Approximate values from a learned model for materials that may not exist

When Ca6GaW2 (Immm) is calculated with ML-r2SCAN meta-GGA, the plasma energy is 2.0 eV.

When CoIrO8Rh2 (P2/m) is calculated with ML-r2SCAN+U, the modulus of elasticity in shear is 117 GPa.

When aluminum nitride (0001) contacted by LaRu2 is calculated with ML-r2SCAN meta-GGA, the interfacial energy per unit area (γ_int) is 1.3 J/m².

We ran an ML model of a dielectric-dependent hybrid + spin-orbit coupling on β-Al0.75In0.25GaO3/β-Al0.75Ga1.25O3 on β-Al1.25Ga0.75O3(010) (remark: this method failed a lab check) and found that its CBO (β-Al0.75Ga1.25O3 relative to β-Al0.75In0.25GaO3) is 0.4 eV.

We ran ML-r2SCAN+rVV10 with HSE06 band edges on monolayer HfS2 on Ti(0001) (remark: this method failed a lab check) and found that its Schottky barrier Φ_n is 0.6 eV.

When Ag2HgSiTe4 (R3) is calculated with ML-r2SCAN+rVV10, the modulus of elasticity in shear is 14 GPa.

When a neutral vacant aluminum site (VAl) in AlErSb11 (C2/m) (Al-rich) is calculated with ML-r2SCAN meta-GGA, the energy of formation is 1.0 eV.

We ran ML-r2SCAN+rVV10 on amorphous La26As74 (remark: a learned potential made the glass) and found that its Young modulus is 46 GPa.

When C3Cr2Mo2 (C2/m) is calculated with ML-r2SCAN meta-GGA, the unscreened plasma frequency ω_p from the r²SCAN functional is 2.9 eV.

We ran ML-r2SCAN+rVV10 with HSE06 band edges on silver(111)/fluorite-type barium fluoride (111) and found that its Schottky barrier Φ_n is 3.6 eV.

We ran ML-r2SCAN+rVV10 on Cmce LaOS(201) deposited on Pm-3m strontium titanate (100) (remark: this method failed a lab check) and found that its ideal work of separation is 1.4 J/m².

We ran ML-r2SCAN meta-GGA on amorphous SiO2/HfO2 with an oxide layer of Ra (remark: a learned potential made the glass; this method failed a lab check; the HfO2 is largely crystalline) and found that its gate threshold voltage shift is -1.12 V.

We ran ML-r2SCAN meta-GGA on N-terminated diamond(100) contacted by AuGa2 and found that its interfacial energy per unit area (γ_int) is 3.2 J/m².

When Ag2GeMgSe4 (C222_1) (temperature: 300) is calculated with ML-r2SCAN+rVV10, the κ_L (avg., isotopically pure, 300 K, r2SCAN-BTE) is 0.4 W/mK.

We ran an ML model of the study of adsorption in HSE06 (starting from r2SCAN's structures) on BaMnS3 (100) (C2/c) and found that its E_ads(O) from HSE06 is 1.8 eV.

We ran ML-r2SCAN+rVV10 with HSE06 band edges on P-62m NaO(0001) on P63/mmc WSe2(0001) and found that its VBO (NaO relative to WSe2) is 0.0 eV.